## Sc8AsP3S4 (R-3m, no. 166)
ML-DFT (r2SCAN) results
worst-axis ρ0λ: 16 ×10⁻¹⁶ Ω m²

## RuCdCa2O6 (C2/m, no. 12)
ML-DFT (r2SCAN) results
worst-axis ρ0λ: 74 ×10⁻¹⁶ Ω m²

## RhBa5 (Cmmm, no. 65)
ML-DFT (r2SCAN) results
worst-axis ρ0λ: 56 ×10⁻¹⁶ Ω m²

## Sn4FeNiSr2 (Cm, no. 8)
ML-DFT (r2SCAN) results
worst-axis ρ0λ: 47 ×10⁻¹⁶ Ω m²

## Fe5N2 (C2/c, no. 15)
ML-DFT (r2SCAN) results
worst-axis ρ0λ: 31 ×10⁻¹⁶ Ω m²

## Ni9Ga3C2P (P-3m1, no. 164)
ML-DFT (r2SCAN) results
worst-axis ρ0λ: 20 ×10⁻¹⁶ Ω m²

## ScRuIn (I4mm, no. 107)
ML-DFT (r2SCAN) results
worst-axis ρ0λ: 286 ×10⁻¹⁶ Ω m²

## AuRhPr2 (P2_1/m, no. 11)
ML-DFT (r2SCAN) results
worst-axis ρ0λ: 22 ×10⁻¹⁶ Ω m²